Provenance: each value below was estimated by a machine-learned model emulating the named method, and none was calculated or measured. Some random noise has been added.

For the interfacial dopant segregation energy of the Al_i defect located at the silicon (110)/ytterbium boundary (remark: an idealized interface), ML-DFT-r2SCAN yields about -3.00 eV.
The ML-DFT-r2SCAN number for the segregation energy (minimum dopant energy over interface sites minus its energy within the semiconductor) of the Pd interstitial at the plane of contact between a-HfO₂ and Si₃Ge (001) (remark: an idealized interface; a learned potential made the glass) is 0.00 eV.
Q: What is the ML-DFT-r2SCAN solute segregation energy (energy with the dopant at its preferred interface site less that with it in the semiconductor) for an interface between a-Hf₀.₅Zr₀.₅O₁.₄₅N₀.₃₆ and silicon (001) containing the Bi_Si substitutional defect (remark: an idealized interface; a learned potential made the glass)? A: -1.3 eV.
Next is a substitutional S atom at the plane of contact between a-Al₂O₃ and Si₃Ge (001) (remark: an idealized interface; a learned potential made the glass), where ML-DFT-r2SCAN puts the segregation energy (minimum dopant energy over interface sites minus its energy within the semiconductor) at -2.0 eV.
At the ML-DFT-r2SCAN level, the segregation energy for a single Sc interstitial at the interface that silicon (111) forms with triiron silicide (remark: an idealized interface) is about -2.8 eV.
The value we adopt for the ML-DFT-r2SCAN segregation energy (negative when the best interface site is more stable than a site inside the semiconductor) of a substitutional In atom where cadmium (hcp) meets silicon (111) (remark: an idealized interface) is about -1.2 eV.
The ML-DFT-r2SCAN dopant segregation energy (positive if the dopant prefers the semiconductor interior to every interface site) for a substitutional Mg atom in the interfacial region of Ni₃Ge/germanium (001) (remark: an idealized interface) is about -2.2 eV.
Going by ML-DFT-r2SCAN, the interfacial segregation energy (energy at the preferred interface site, taking the semiconductor interior as zero) for the rhodium germanide (MnP type)/SiGe (110) heterointerface hosting C on a host lattice site (remark: an idealized interface) should be -0.6 eV.
The segregation energy per dopant atom that ML-DFT-r2SCAN assigns to an interstitial Ni atom at the plane of contact between magnesium and silicon (110) (remark: an idealized interface) is -1.2 eV.
System: a single Mn interstitial placed at the lanthanum monoselenide-on-SiGe (001) interface (remark: an idealized interface); functional: ML-DFT-r2SCAN; segregation energy: -1.0 eV.
Entry for Mn at an interstitial site where aluminum meets silicon (111) (remark: an idealized interface): ML-DFT-r2SCAN dopant segregation energy = about -2.12 eV.
In ML-DFT-r2SCAN, the bulk-to-interface segregation energy associated with tungsten on SiGe (110) with an interstitial vanadium atom at the interface (remark: an idealized interface) is about -2.5 eV.
The interfacial segregation energy (energy at the preferred interface site, taking the semiconductor interior as zero) that ML-DFT-r2SCAN assigns to an interstitial S atom where Zr₅Ge₃ meets silicon (001) (remark: an idealized interface) is -3.94 eV.
Checked the ML-DFT-r2SCAN dopant segregation energy for the IrGe/silicon (111) interface with an extra C atom between lattice sites (remark: an idealized interface) and got -1.78 eV.
